Estimated by a model fitted to DFT

[ML-r²SCAN+rVV10] hexagonal Pd2Ge(10-10) on a hexagonal WN(0001) substrate: work of separation = 4.38 J/m²